{"compound": "triclinic Na2Li2CeMo4O16", "space_group": "P-1", "method": "ML-r2SCAN", "transverse sound speed [km/s]": 2.32}